Approximate values: calculated results with some random noise added.

Note that the approximate r2SCAN+rVV10 with HSE06 band edges electron injection barrier for P6/mmm YSi2(10-10) on C2/m Al2O3(100) (remark: this method failed a lab check: a barrier's change between two metals on one substrate) is 2.41 eV.
We report the approximate HSE06 binding energy of the complex for neutral defects (energy released on pairing) for an Y–Zr defect pair (Y_Al–Zr_Al) in corundum (alumina) as 0.8 eV.
Going by approximate r2SCAN, the partitioning energy (bulk Al0.25Ga0.75As minus bulk GaAs) for the B-on-Al or B-on-Ga substitutional defect at the interface of Al0.25Ga0.75As on (001) GaAs (impurity sheet density 1.56×10¹⁴ cm⁻²) should be about -0.15 eV.
The entry for an As–vacancy defect pair (As_Te–Vac_Cd) in CdTe (cadmium telluride) (remark: As_Te–v_Cd(+2) can rearrange into a lower defect; As_Te–v_Cd can rearrange into a lower defect; the host may rearrange around As_Te(+1)) records the approximate HSE06 binding energy of the complex for (As_Te-Vac_Cd)^2+ from As_Te^+ + Vac_Cd^0 + h⁺ (energy released on pairing) as about 2.3 eV.
Our approximate r2SCAN with HSE06 band edges estimate of the electron injection barrier for a ZrGa2/H-terminated diamond(110) Schottky junction (remark: this method failed its lab check) is about 4.52 eV.
The predicted separation work for I41md NbP(101) on P21/c As2Se3(010) (remark: this method failed a lab check: work of separation), using approximate r2SCAN+rVV10, is 1.60 J/m^2.
The approximate r2SCAN (Ansatz, on VASP's structure, k points: 4) functional places the ΔE_seg (bulk reference) for S substituting for Si in plane 2 (site 1, 4 Si neighbors) at the a-Ti0.50Si0.50/Si interface, sample 19 at about -2.3 eV.
Next is Sc_Al, Sc_Ga or Sc_In at the In0.5Al0.5As/In0.5Ga0.5As(001) interface (impurity sheet density 1.44×10¹⁴ cm⁻²), where approximate r2SCAN puts the ΔE (substituting for Ga in bulk In0.5Ga0.5As, relative to the main interface site) at about 0.0 eV.
Density functional theory with approximate r2SCAN puts the interfacial segregation energy (Ge bulk reference) for a substitutional Pb impurity (Ge or Si site) at the Ge-on-Si(001) interface (impurity sheet density 0.84×10¹⁴ cm⁻²) at about 0.0 eV.
Estimated energy to move the dopant from the silicon interior to the Si0.5Ge0.5 interior for Bi_Ge or Bi_Si at the Si0.5Ge0.5/Si(110) interface (impurity sheet density 1.19×10¹⁴ cm⁻²) (remark: the alloy is an ordered stand-in) (approximate r2SCAN): -0.15 eV.
System: a Cl–Sn defect pair (Cl_O–Sn_Zn) in ZnO (zinc oxide); functional: approximate r2SCAN; lowest energy found at a separation of 4.57 Å relative to the nearest-neighbor pair (charge state +3): about -0.4 eV.
System: a B–Ga defect pair (B_Ge–Ga_Ge) in Ge (germanium); functional: approximate r2SCAN; lowest energy found at a separation of 4.01 Å relative to the nearest-neighbor pair (charge state -2): 0.05 eV.
In the case of a C–S defect pair (C_O–S_O) in quartz (silica) (P3221, #154) (remark: C_O–S_O(+3) may not be converged; the host may rearrange around C_O–S_O(+2)), the (2+/3+) thermodynamic transition level above the valence band edge from approximate PBE0 is 0.3 eV.
For a system consisting of the β-Al1.25In0.25Ga0.5O3/β-(AlxGa1−x)2O3 (x = 0.125) heterojunction, (010) orientation, at the in-plane lattice constant of β-Al1.25In0.25Ga0.5O3, the approximate dielectric-dependent hybrid + SOC CBO (β-Al0.25Ga1.75O3 relative to β-Al1.25In0.25Ga0.5O3) is -0.82 eV.
For an Al–Sc defect pair (Al_Hf–Sc_Hf) in ordered Hf0.5Zr0.5O2 (Pc, #7, long-range-ordered alloy) (remark: the host may rearrange around Al_Hf–Sc_Hf(0)), we find the approximate HSE06 (2−/0) thermodynamic transition level below the conduction band edge to be about 4.31 eV.
Result for the Mo Σ19(116) grain boundary co-doped with C in interstitial position 3, S on the roomy Mo site and O on the tight Mo site, approximate r2SCAN level, grain boundary segregation energy per defect: about -1.72 eV.
Method: approximate r2SCAN+rVV10 with HSE06 band edges; property: VBO (ZnWO4 relative to La2O3); structure: trigonal La2O3(0001) covered by wolframite-type ZnWO4(010); value: about -1.6 eV.
[approximate HSE06] The Em (3D) for Vac_Si-mediated Sb_Si diffusion in 3C-silicon carbide (F-43m, #216, net charge 0, unpaired electrons: 1) is 5.19 eV.
